{"compound": "Ta6Fe7 μ phase", "system": "(0001) slab", "method": "ML-DFT-r2SCAN", "adsorption energy of OH by r2SCAN [eV]": -1.93}
{"compound": "face-centered cubic Ru", "system": "dilute limit of Ga doping", "method": "ML-DFT-r2SCAN", "heat of solution from its element [eV]": -0.33}
{"compound": "PbSn3O8", "space_group": "P3221, No. 154", "method": "ML-G0W0 with spin-orbit coupling", "estimated band gap [eV]": 3.40}
{"compound": "Bi3SeBr7", "space_group": "P-1, No. 2", "system": "(021) slab", "method": "ML-r2SCAN+rVV10", "surface energy [J/m²]": 0.17}
{"compound": "In-Se-Sb glass (31 at.% Se and 10 at.% Sb, balance In)", "method": "ML-r2SCAN+rVV10", "remark": "a learned potential made the glass", "Young's modulus [GPa]": 37.5}
{"compound": "Mg3Mn21FePt3", "space_group": "R-3m, No. 166", "method": "ML-DFT-r2SCAN", "estimated band gap [eV]": 0.00}
{"compound": "hexagonal Hf5Al3N(10-10)/t-ZrO2(101) interface", "method": "ML-r2SCAN+rVV10 with HSE06 band edges", "remark": "this method failed a lab check", "electron barrier [eV]": 1.16}
{"compound": "I4/mcm CoSn2(110) on P63mc AlN(0001)A", "method": "ML-r2SCAN+rVV10 with HSE06 band edges", "remark": "this method failed a lab check", "electron barrier [eV]": 2.54}